ML-estimated in-plane lattice constant of P-62m AuEu is 0.667 nm at RT.

ML-estimated in-plane lattice constant of I4/mcm Ge2PtRh5 is 0.5013 nm at RT.

ML-estimated in-plane lattice constant of R-3m SiS0.75Se0.25 is 0.5643 nm at RT.

ML-estimated in-plane lattice constant of Ia-3d Fe2Li3Rb3F12 is 1.038 nm at RT.

ML-estimated in-plane lattice constant of I4/mcm Pr2EuGeS5 is 0.834 nm at RT.

ML-estimated in-plane lattice constant of I-4 CVO2NF2 is 0.755 nm at RT.